ML estimates for possibly hypothetical materials (not first-principles results):

When amorphous Ge71Ta24Zr5 oxide is calculated with ML-DFT-r2SCAN (remark: a learned potential made the glass), the static k value is 9. When amorphous Zn–Hf–As–Se (34 at.% Zn, 30 at.% Hf, 22 at.% As and 14 at.% Se) is calculated with ML-DFT-r2SCAN (remark: a learned potential made the glass), the static k value is 18. We ran ML-DFT-r2SCAN on amorphous La85In12Zr2Te1 oxide (remark: a learned potential made the glass) and found that its static k value is 25. When amorphous In–Ge–Si (48 at.% In, 30 at.% Ge and 22 at.% Si) is calculated with ML-DFT-r2SCAN (remark: a learned potential made the glass), the static k value is 25. When amorphous HfSiAlOx (Hf:Si:Al = 40:33:27) is calculated with ML-DFT-r2SCAN (remark: a learned potential made the glass), the static k value is 10. When amorphous Ge14In8Se78 is calculated with ML-DFT-r2SCAN (remark: a learned potential made the glass), the static k value is 10. We ran ML-DFT-r2SCAN on amorphous SiZrBaOx (Si:Zr:Ba = 66:22:12) (remark: a learned potential made the glass) and found that its static k value is 8. We ran ML-DFT-r2SCAN on amorphous Si71P25La4 oxide (remark: a learned potential made the glass) and found that its static k value is 4.5. When amorphous ZrTiLaOx (Zr:Ti:La = 53:29:18) is calculated with ML-DFT-r2SCAN (remark: a learned potential made the glass), the static k value is 25. When amorphous GeZnOx (Ge:Zn = 95:5) is calculated with ML-DFT-r2SCAN (remark: a learned potential made the glass), the static k value is 5.9. We ran ML-DFT-r2SCAN on amorphous Sb24In25Se51 (remark: a learned potential made the glass) and found that its static k value is 30. When amorphous In48Al43As9 oxide is calculated with ML-DFT-r2SCAN (remark: a learned potential made the glass), the static k value is 12. We ran ML-DFT-r2SCAN on amorphous Sb47Ge8Se45 (remark: a learned potential made the glass) and found that its static k value is 29. When amorphous Sr64In36 oxide is calculated with ML-DFT-r2SCAN (remark: a learned potential made the glass), the static k value is 14. We ran ML-DFT-r2SCAN on amorphous indium gallium zinc oxide (In0.58Ga0.34Zn0.08O1.46) (remark: a learned potential made the glass) and found that its static k value is 15. We ran ML-DFT-r2SCAN on amorphous HfTaAlOx (Hf:Ta:Al = 69:23:8) (remark: a learned potential made the glass) and found that its static k value is 18. We ran ML-DFT-r2SCAN on amorphous HfLaSrZrOx (Hf:La:Sr:Zr = 59:21:15:5) (remark: a learned potential made the glass) and found that its static k value is 19. When amorphous Zr-La-Sc-O-N (cation ratio Zr:La:Sc = 70:22:8, N/(N+O) = 0.44) is calculated with ML-DFT-r2SCAN (remark: a learned potential made the glass), the static k value is 28. When amorphous B13Hf6S50Na31 is calculated with ML-DFT-r2SCAN (remark: a learned potential made the glass), the static k value is 9. We ran ML-DFT-r2SCAN on amorphous InMgSnScOx (In:Mg:Sn:Sc = 55:18:18:9) (remark: a learned potential made the glass) and found that its static k value is 15. When amorphous In43W38Sn10Hf9 oxide is calculated with ML-DFT-r2SCAN (remark: a learned potential made the glass), the static k value is 14. When amorphous Hf-Si-O-N (cation ratio Hf:Si = 85:15, N/(N+O) = 0.29) is calculated with ML-DFT-r2SCAN (remark: a learned potential made the glass), the static k value is 20. When amorphous Zr70Co25Na5 oxide is calculated with ML-DFT-r2SCAN (remark: a learned potential made the glass), the static k value is 21. We ran ML-DFT-r2SCAN on amorphous ZnHfOx (Zn:Hf = 52:48) (remark: a learned potential made the glass) and found that its static k value is 17. When amorphous SnWSiOx (Sn:W:Si = 71:17:12) is calculated with ML-DFT-r2SCAN (remark: a learned potential made the glass), the static k value is 13. When amorphous Mg–Te (46 at.% Mg and 54 at.% Te, 2.145 g/cm3) is calculated with ML-DFT-r2SCAN (remark: a learned potential made the glass), the static k value is 13. When amorphous GaZnOx (Ga:Zn = 71:29) is calculated with ML-DFT-r2SCAN (remark: a learned potential made the glass), the static k value is 12. We ran ML-DFT-r2SCAN on amorphous Sb15As12Se73 (remark: a learned potential made the glass) and found that its static k value is 16. We ran ML-DFT-r2SCAN on amorphous indium gallium zinc oxide (In0.57Ga0.25Zn0.18O1.41) (remark: a learned potential made the glass) and found that its static k value is 15. When amorphous Si37Sr27Nb20Al16 oxynitride with 41% N is calculated with ML-DFT-r2SCAN (remark: a learned potential made the glass), the static k value is 12. We ran ML-DFT-r2SCAN on amorphous SiLaTiOx (Si:La:Ti = 46:31:23) (remark: a learned potential made the glass) and found that its static k value is 14. When amorphous Hf50Se41Te9 oxide is calculated with ML-DFT-r2SCAN (remark: a learned potential made the glass), the static k value is 13.